A fitted model's guesses for materials that may not exist

formula; space group; system; functional; remark; result
Zr3InCN; No. 164; -; ML-r2SCAN; -; incompressibility 156 GPa
Au(100) contact to monolayer GaSe; -; -; ML-r²SCAN+rVV10 with HSE06 band edges; this method failed a lab check; Schottky barrier to the conduction band 0.99 eV
amorphous Si79La21 oxynitride with 22% N; -; -; ML-r²SCAN+rVV10; a learned potential made the glass; formation energy -2.69 eV/atom
Ba2Ag4InGe3; No. 115; -; ML-r2SCAN; -; elastic shear modulus 24.8 GPa
Zn0.375Cd0.625Se/In0.0625Al0.4375Ga0.5As on InP(001); -; -; ML-HSE06 + spin-orbit coupling; this method failed a lab check; VBO (first layer relative to the second layer) -0.74 eV
CsHfVO5; Pna21; -; ML-HSE06; -; high-frequency dielectric constant 3.39
MnBiB; No. 62; (001) surface; ML-r2SCAN; -; work function 4.07 eV
tetragonal dysprosium pyrogermanate; -; -; ML-r²SCANh; without LO-TO splitting; highest Γ-point phonon frequency 902 cm-1
Nb(110) on MgO(110) (rock salt structure); -; -; ML-r²SCAN+rVV10 with HSE06 band edges; -; Schottky barrier to the conduction band 2.41 eV
AlAs0.875Sb0.125/Al0.3125Ga0.6875As on InP(001); -; -; ML-HSE06 + spin-orbit coupling; this method failed a lab check; CBO (second layer relative to the first layer) -0.13 eV
Gd3Al2In3Pt4; No. 156; -; ML-r2SCAN; -; bulk resistivity at room temperature 37.3 uOhm cm
K2Te(110) [Fm-3m]/MoP2(021) [Cmc2_1] stack; -; -; ML-r²SCAN+rVV10; this method failed a lab check; ideal work of separation (W_sep) 0.72 J/m²